Estimated by a model fitted to DFT

Mo(111) grown on LaMg(110); ML-r²SCAN+rVV10; work of separation W_sep: 2.9 J/m2
TaSi₂(0001) grown on RuAl(110); ML-r²SCAN+rVV10; work of separation W_sep: 4.9 J/m2
Cu₃Au(111) grown on Ge(111); ML-r²SCAN+rVV10 (remark: this method failed a lab check: work of separation); work of separation W_sep: 2.2 J/m2
Pt₃Ge₂(100) grown on Y₄C₅(110); ML-r²SCAN+rVV10; work of separation W_sep: 3.1 J/m2
TaP(001) grown on In(110); ML-r²SCAN+rVV10; work of separation W_sep: 3.3 J/m2
NiGe(001) grown on AlGaN₂(100) [wurtzite (11-20)]; ML-r²SCAN+rVV10 (remark: this method failed a lab check: work of separation); work of separation W_sep: 2 J/m2
R-3m PdCoO2(0001) on Pm-3m ScPd3(111); ML-r²SCAN+rVV10; work of separation W_sep: 4.4 J/m2
Sb₂Te(0001) grown on Nb₂O₅(100); ML-r²SCAN+rVV10 (remark: this method failed a lab check: work of separation); work of separation W_sep: 0.3 J/m2
ZrTe₂(0001) grown on BaCu₄S₃(010); ML-r²SCAN+rVV10 (remark: this method failed a lab check: work of separation); work of separation W_sep: 0.5 J/m2
LiTl(110) grown on TiGe₂(111); ML-r²SCAN+rVV10; work of separation W_sep: 1.2 J/m2
ZrW₂(110) grown on Cr₂AlC(0001); ML-r²SCAN+rVV10; work of separation W_sep: 5.1 J/m2
HfW₂(111) grown on SrN₂O₆(111); ML-r²SCAN+rVV10 (remark: this method failed a lab check: work of separation); work of separation W_sep: 5.2 J/m2
Im-3m Mo(100) on Fm-3m Rb2TeCl6(110); ML-r²SCAN+rVV10 (remark: this method failed a lab check: work of separation); work of separation W_sep: 2.3 J/m2
ZrSiSe(001) grown on NbGe₂(0001); ML-r²SCAN+rVV10; work of separation W_sep: 0.9 J/m2
P63/mmc Er(10-11) on P63/mcm Zr5Al3C(10-11); ML-r²SCAN+rVV10; work of separation W_sep: 2.9 J/m2
YCuS₂(100) grown on CaSe(100); ML-r²SCAN+rVV10; work of separation W_sep: 0.3 J/m2
hexagonal Si₃N₄(0001) grown on RbLaO₂(0001); ML-r²SCAN+rVV10; work of separation W_sep: 0.9 J/m2
TaSe₃(10-2) grown on cubic ZrO₂(110); ML-r²SCAN+rVV10 (remark: this method failed a lab check: work of separation); work of separation W_sep: 0.3 J/m2
BiOF(001) grown on Y₂Ti₂O₇(100); ML-r²SCAN+rVV10; work of separation W_sep: 0.7 J/m2
Al(111) grown on HoN(100); ML-r²SCAN+rVV10 (remark: this method failed a lab check: work of separation); work of separation W_sep: 1.5 J/m2
MgWO₄(110) grown on Li₂O(111); ML-r²SCAN+rVV10; work of separation W_sep: 0.6 J/m2
CaO(100) grown on Ba₂PCl(10-14); ML-r²SCAN+rVV10; work of separation W_sep: 0.6 J/m2
IrO₂(101) grown on RbO(001); ML-r²SCAN+rVV10 (remark: this method failed a lab check: work of separation); work of separation W_sep: 0.6 J/m2
Sn(100) grown on Ti₂AlC(0001); ML-r²SCAN+rVV10; work of separation W_sep: 3.4 J/m2